These calculated values have been blurred a little, so none is exact

aluminum nitride, complex of sulfur replacing nitrogen and silicon replacing aluminum by approximate HSE06 (remark: at or just beyond a band edge in HSE06) => transition level above valence band (0/-2) 5.97 eV